Source of all values: a machine-learned model estimating the named method's output, not calculations or measurements. Some random noise has been added.

Going by ML-predicted HSE, the total binding energy (neutral cluster relative to all its separate neutral parts, positive if bound) for a vacancy whose nearest neighbours include one S and two As in diamond-cubic Ge (Fd-3m) should be 5.6 eV.
ML-predicted HSE predicts the stepwise interstitial binding energy for an interstitial Cr atom held at a cluster of two B substituted next to a vacancy in germanium (remark: all defects neutral) to be about 4.3 eV.
The pair binding energy for neutral defects (energy cost of separating the pair) for a H_Si-Co_Si pair in Si-I, according to ML-predicted HSE, is about 1.78 eV.
The Eb for neutral defects (positive if bound) that ML-predicted HSE assigns to Be on Ge's site next to Pt on Si's site in zinc-blende SiGe (F-43m, an ordered alloy) is 0.84 eV.
